Surrogate-model predictions

Calculations on the -3 state of vacancy-mediated As_Zr (V_Zr partner) in ZrO2 (tetragonal) with surrogate r2SCAN yield a migration barrier of 3.13 eV.
With ML-predicted HSE06, we obtain for one Sc atom in place of a host Al atom and Ta at a site normally held by Al side by side in α-Al2O3 (remark: shallow levels aren't counted) a -2/-3 thermodynamic level (from VBM) of 8.05 eV.
With ML-r2SCAN, we obtain for Hf(i), q = 0 in SiC (space group F-43m) (3C) a long-range migration barrier of 1.9 eV.
Calculations on C_i, q = -2 in Y3Al5O12 (space group Ia-3d) (garnet) with ML-r2SCAN yield a diffusion barrier of 1.33 eV.
Calculations on Y on the Sn sublattice in the first coordination shell of Cl at a site normally held by O in α-SnO with ML-estimated HSE06 yield a binding energy in the neutral charge state of -0.28 eV.
Calculations on Sr on Hf's site next to Ti on Zr's site in HfZrO4 (space group Pc) (an ordered alloy) with estimated HSE06 yield a binding energy for all-neutral constituents of 0.61 eV.
Calculations on S on interstitial sites [+2] in zinc-blende AlAs with ML-estimated HSE06 yield an energy barrier for diffusion (excluding formation) of 1.27 eV.
Calculations on antimony in place of one gallium atom beside substitutional sulfur on the nitrogen sublattice in wurtzite GaN with ML-HSE06 yield a binding energy when E_F lies at the conduction band's bottom of -0.67 eV.
Calculations on Mo on W's site next to Sb on W's site in 2H-WSe2 (space group P63/mmc) with estimated HSE06 (remark: shallow levels aren't counted) yield a 0/-1 thermodynamic level (from VBM) of 0.06 eV.
With surrogate HSE06, we obtain for Sb in place of one Ti atom next to an O interstitial in rutile TiO2 (remark: shallow levels aren't counted) a -1/-2 thermodynamic level (from VBM) of 3.1 eV.
Calculations on La hopping via vacancies in GaP (space group F-43m) (zinc-blende, on Ga's site, paired with a vacancy of Ga, charge -3) with estimated r2SCAN yield a migration barrier of 2.46 eV.
Calculations on a complex of substitutional Mo on the Ga sublattice and the Ga vacancy in β-Ga2O3 (space group C2/m) with ML-estimated HSE06 yield a pair binding energy (Mo_Ga(+2) + v_Ga(-2) → Mo_Ga–v_Ga(0)) of 2.97 eV.